Pt3Mg7 (P63mc); ML-r²SCAN; electron-phonon resistivity at 300 K 16.7 uOhm cm
R-3m NaRhO2(10-14) with a R-3m PtCoO2(11-20) overlayer; ML-r2SCAN+rVV10 (remark: this method failed a lab check); work of separation 2.06 J m⁻²
Hf4Zn3Ga (P212121), (011) surface; ML-r²SCAN; surface energy 1.90 J m⁻²
Rh5Co (P4/mmm), (103) facet; ML-r²SCAN; work function φ 4.96 eV